Estimates, from a fitted model

Columns: ML-estimated a-axis lattice constant [ångströms]; ML-estimated hardness [HV]; ML-estimated bulk modulus K [GPa]; ML-estimated highest phonon frequency ω_max [meV]
SrGeRh (space group P4/nmm) is 4.337, 410, 44.3, 29.3
Ag₂VHO₄ (space group P3₁12) is 6.040, 260, 62, 210
Ge₀.₁Fe₀.₉Y₂Te₄ (space group R3̄m) is 8.52, 200, 41.4, 26.0
BiH₃ (space group R3̄) is 6.87, 110, 11.8, 304
KRb₂AlCl₆ (space group Fm3̄m) is 10.78, 77, 18.1, 49.9
Ge2Mn2Sc (space group I4/mmm) is 3.959, 500, 102, 37.7
Ti₂.₁Zr₂.₉Sn₃ (space group P6₃/mcm) is 8.05, 623, 107, 35.1
TmSe₂IO₄ (space group P4/mmm) is 5.784, 270, 39.2, 94.9
Mn₂Cu₂Se₂OF₂ (space group I4/mmm) is 3.993, 260, 62, 60.8
TmNb₂Co₂N (space group I4/mmm) is 5.107, 900, 199, 67.2
Cs₀.₁Rb₀.₉I (space group Fm3̄m) is 8.66, 11, 11.1, 10.4
Sm₀.₉₄Ce₀.₀₆Zn₁₁ (space group I4₁/amd) is 10.38, 450, 86, 31.2
Y₀.₇₆Lu₀.₂₄MnO₃ (space group P6₃cm) is 6.59, 1400, 164, 87.4
Nb₂BO (space group P6₃/mmc) is 3.215, 1500, 262, 83.1
BaAgSeF (space group P4/nmm) is 4.335, 150, 53, 31.5
K₃MoBr₆ (space group P3̄1c) is 9.28, 53, 14.3, 27.2
Hf6CoTe2 (space group P-62m) is 7.98, 664, 124, 27.1
EuAlGe (space group I4₁md) is 4.278, 380, 55, 40.7
KNa₂As (space group Fm3̄m) is 7.52, 100, 25.1, 19.6
Y₂.₉₉Bi₀.₀₁FeWO₉ (space group P6₃) is 7.95, 800, 174, 100.0
DyAlO2 (space group P63/mmc) is 3.783, 900, 134, 78.6
KCaCrF₆ (space group P3̄1c) is 6.48, 300, 45.2, 69.7
K₃Nb₀.₈₅Ta₀.₁₅O₈ (space group I4̄2m) is 7.15, 180, 33.0, 106
Ta₀.₀₃La₀.₉₇Sn₃ (space group Pm3̄m) is 4.761, 110, 52, 17.7